* In0.125Al0.375Ga0.5N/AlN on GaN(10−10): ML-HSE06 + SOC (remark: this method failed a lab check) band offset CBM(AlN) − CBM(In0.125Al0.375Ga0.5N) 1.2 eV
* NaNb3O8 (space group Cmcm), (100) surface, from the bulk band edges: ML-DFT (r2SCAN) ionization energy 7.1 eV
* tetragonal Sc3P (space group I-4): ML-DFT (PBEsol) bulk resistivity at room temperature 188 μΩ-cm
* TaN (100)/ML BiOBr junction: ML-r²SCAN+rVV10 with HSE06 band edges (remark: this method failed a lab check) n-SBH -0.8 eV
* amorphous Sn0.84Zn0.08W0.08O2: ML-r²SCAN+rVV10 (remark: a learned potential made the glass) mass density 6.5 g cm⁻³
* MgGa4Al4 (space group I4/mmm): ML-DFT (r2SCAN) estimated band-gap energy 0.0 eV
* β-(AlxGa1−x)2O3 (x = 0.625)/β-(AlxGa1−x)2O3 (x = 0.75) heterojunction, coherently strained to (001)-oriented β-AlIn0.25Ga0.75O3: an ML model of a dielectric-dependent hybrid + SOC (remark: this method failed a lab check) band offset CBM(β-Al1.5Ga0.5O3) − CBM(β-Al1.25Ga0.75O3) 0.2 eV
* Ag2ZnSiS4 (010) on Lu2O3 (100): ML-r²SCAN+rVV10 (remark: this method failed a lab check) work of separation (WoS) 1.2 J/m2
* amorphous Sb0.22Te0.18Se0.6: ML-r²SCAN with HSE06's shift (remark: a learned potential made the glass; this method failed a lab check) estimated Tauc gap 1.0 eV
* orthorhombic WAl7Sc7CaO24 (space group Pmma): ML-DFT (r2SCAN) shear modulus 116 GPa
* tetragonal Pd2InZn2YLa7 (space group P-4m2): ML-DFT (r2SCAN) Drude plasma frequency 2.5 eV
* SrZrO3/PbZrxTi1−xO3 (x = 0.5) heterojunction, coherently strained to (001)-oriented PbZr0.75Ti0.25O3: an ML model of a dielectric-dependent hybrid + SOC (remark: this method failed a lab check) band offset CBM(PbZr0.5Ti0.5O3) − CBM(SrZrO3) -1.4 eV
* monoclinic VSrO3F (space group Pm): ML-DFT (r2SCAN) (remark: without LO-TO splitting) highest-frequency Γ mode without LO–TO splitting 946 cm-1
* (01-12) rhombohedral Bi8Zn4U4Te9 surface (space group R-3m): ML-r²SCAN+rVV10 surface energy per unit area 0.6 J/m2
* hexagonal Cu3Ni2Sc (space group P6/mmm): ML-DFT (r2SCAN) ΔH_f -0.2 eV/atom
* R-3m Ba3As2O8(0001) on I-42d CuInSe2(103), fit 3: ML-r²SCAN+rVV10 (remark: this method failed a lab check) work of separation (WoS) 0.5 J/m2